formula	space group	functional	remark	result
Mg2AuInS4	I-42m	ML-HSE06	-	electronic dielectric constant 5.18
melt-quenched amorphous Ca20.2Si12.1B6.7Al5.8O38.6N16.5	-	ML-r²SCAN+rVV10	a learned potential made the glass	formation energy relative to the pure elements -2.57 eV/atom